# Predictions of a model fitted to DFT for real and hypothetical materials (not first-principles results)

- Ba6Ge2NH (P21/c): ML-HSE06 predicted energy gap 0.80 eV
- Zn11Hg4GeTe16 (Pmm2): ML-HSEsol predicted energy gap 0.92 eV